# Neural-network predictions for materials that may not exist (not calculations)

Compound & Symmetry & Theory & Shear modulus G [GPa] \\
\hline
PaN & Fm-3m & ML-r2SCAN & 105 \\